Rough figures, taken from calculations and perturbed at random

approximate HSE06 run on monoclinic HfO2, Y-Y pair (Y_Hf–Y_Hf) finished: E_bind (n-type limit, EF = Ec, > 0 is attractive) = -0.36 eV